ML-r2SCAN with HSE06 band edges predicts that the strontium vacancy in SrBaSn (space group Pnma) (under the most favorable growth conditions for the defect) (remark: further charges may be stable) has a defect formation energy with EF halfway between the VBM and CBM of 1.43 eV.
ML-r2SCAN with HSE06 band edges predicts that a phosphorus-for-sulfur substitution in CaY2S4 (space group Pnma) (under the most favorable growth conditions for the defect) (remark: further charges may be stable) has a defect formation energy with EF halfway between the VBM and CBM of 1.38 eV.
an ML model of the study of a defect (r2SCAN, against HSE06's band edges) gives a tellurium-for-sulfur substitution in Mg2ZnS3 (space group Cc) (remark: further charges may be stable) a ΔHf of the defect at EF = E_VBM + Eg/2 in its most favorable growth limit of 0.58 eV.
ML-r2SCAN+rVV10 with HSE06 band edges predicts that S on P's site in Ba3SnP3 (space group P21/c) (in the growth that favours it most) (remark: further charges may be stable) has a defect formation energy with EF halfway between the VBM and CBM of 1.13 eV.
an ML model of the study of a defect (r2SCAN+rVV10, against HSE06's band edges) predicts that hydrogen in an interstitial position in ordered In0.75Ga0.25Sb (space group P-43m) (remark: further charges may be stable) has a ΔHf of the defect at EF = E_VBM + Eg/2 in its most favorable growth limit of 1.73 eV.
ML-r2SCAN+rVV10 with HSE06 band edges predicts that hydrogen in an interstitial position in vanadium oxyphosphate (space group P4/n) (under the most favorable growth conditions for the defect) (remark: further charges may be stable) has a defect formation energy with EF halfway between the VBM and CBM of -0.24 eV.
an ML model of the study of a defect (r2SCAN, against HSE06's band edges) gives a bromine-for-sulfur substitution in Ag6SiO4(SO4) (space group I4_1/amd) (remark: further charges may be stable) a ΔHf of the defect at EF = E_VBM + Eg/2 in its most favorable growth limit of 4.72 eV.
an ML model of the study of a defect (r2SCAN+rVV10, against HSE06's band edges, with one trapped carrier's self-interaction removed) predicts that a germanium-for-barium substitution in ordered Ba2PtHf0.5Ti0.5O6 (space group P6_3mc) (remark: further charges may be stable) has a ΔHf of the defect at EF = E_VBM + Eg/2 in its most favorable growth limit of 3.17 eV.
ML-r2SCAN with HSE06 band edges predicts that a molybdenum-for-antimony substitution in RbSbO3 (space group C2/m) (under the most favorable growth conditions for the defect) (remark: further charges may be stable) has a defect formation energy with EF halfway between the VBM and CBM of 0.06 eV.
an ML model of the study of a defect (r2SCAN+rVV10, against HSE06's band edges) predicts that S vacancy in TeOS (space group I4/mmm) (remark: further charges may be stable) has a ΔHf of the defect at EF = E_VBM + Eg/2 in its most favorable growth limit of 0.39 eV.
ML-r2SCAN+rVV10 with HSE06 band edges predicts that F on Se's site in Be4Se3S (space group P-1) (in the growth that favours it most) (remark: further charges may be stable) has a defect formation energy with EF halfway between the VBM and CBM of 1.76 eV.
ML-r2SCAN with HSE06 band edges gives an arsenic-for-silicon substitution in diruthenium trisilicide (space group Pbcn) (under the most favorable growth conditions for the defect) (remark: further charges may be stable) a defect formation energy with EF halfway between the VBM and CBM of 0.50 eV.